All values below are estimates from a machine-learned model of what the named method would give, not calculations or measurements. Some random noise has been added.

If ML-r2SCAN is used for a single In atom replacing Ge at the interface of Ni2Si on Ge(111) (remark: an idealized interface), the resulting best-site segregation energy is about -1.2 eV.
Entry for a single Cr interstitial at the buried interface of ZrGe-covered Ge(110) (remark: an idealized interface): ML-r2SCAN interface segregation energy (referenced to the dopant inside the semiconductor, negative if the best interface site attracts it) = -2.67 eV.
The predicted work of separation (relaxed, with the impurity staying on whichever surface gives the lower energy) for an overlayer of Bi(0001) on VC(001) (rock salt structure) with 1.9e14 Zr atoms per square centimetre at the buried interface (remark: this method has passed no lab check, and failed one on pairs that react), using ML-r2SCAN+rVV10, is 0.9 J/m².
In ML-HSE06, the complex binding energy (sum of the two neutral formation energies minus that of the neutral pair) associated with silicon containing one Na atom in place of a host Si atom and one Ru atom in place of a host Si atom as nearest neighbours is 1.77 eV.
The value we adopt for the ML-r2SCAN work of separation (relaxed, with the impurity staying on whichever surface gives the lower energy) of tetragonal zirconia-type HfO2(101) covered first with H at 13.4 atoms per nm² and then with Ta(110) (remark: not checked against measurements) is 0.6 J/m².
Using ML-r2SCAN, we find that the relaxed work of separation for the Au(111)/TiN(001) (rock salt structure) interface with S at a coverage of 0.42 ML (remark: not checked against measurements) is about 0.8 J/m².
In the case of an interstitial H atom at the interface between La3In and SiGe(110) (remark: an idealized interface), the solute segregation energy (energy with the dopant at its preferred interface site less that with it in the semiconductor) from ML-r2SCAN is -1.7 eV.
For an interstitial Nb atom at the plane of contact between AuSn (relaxed from COD 1510301) and Si(001) (remark: an idealized interface), the best-site segregation energy (interface minus semiconductor interior) expected from ML-r2SCAN is about -2.2 eV.
Using ML-r2SCAN, we find that the segregation energy (best interface site versus semiconductor bulk, negative values favour pile-up) for Cr3Si (A15) on Si(110) with an interstitial Sc atom at the interface (remark: an idealized interface) is -2.69 eV.
In the ML-HSE06 description of N substituting for O as a nearest neighbour of a single Sb atom replacing O in Sc2O3 (Ia-3), the neutral-state binding energy is 0.7 eV.
The table lists the ML-HSE06 defect-pair binding energy (all species neutral, positive for attraction) for a substitutional Li atom and one Mo atom in an interstitial position side by side in Ge (Fd-3m) as about 2.45 eV.
Q: What is the ML-r2SCAN+rVV10 work of separation for Si-ended W5Si3-type W5Si3(110) coated with Cu(111), with Cl at 0.17 monolayer coverage at the boundary (remark: this method has passed no lab check, and failed one on pairs that react)? A: 1.20 J/m2.
ML-r2SCAN | the Ga_Si substitutional defect placed at the ErSb-on-Si(110) interface (remark: an idealized interface) | dopant segregation energy (positive if the dopant prefers the semiconductor interior to every interface site) | about -1.3 eV
For a system consisting of SiGe with substitutional Ru on the Si site sitting right next to a single Zr atom replacing Si, the ML-HSE06 pair binding energy (neutral charge states, negative if unbound) is about 0.7 eV.
For the best-site segregation energy (interface minus semiconductor interior) for As at a site normally held by Si at the AuCu/Si(001) interface (remark: an idealized interface), the ML-r2SCAN value is -0.6 eV.
If ML-r2SCAN+rVV10 is used for the Ag(111)/baddeleyite-type HfO2(111) interface with 4.1e14 F atoms per square centimetre (remark: this method failed a lab check: a work of adhesion's change between two substrates), the resulting relaxed separation energy per unit area is 1.6 J/m2.
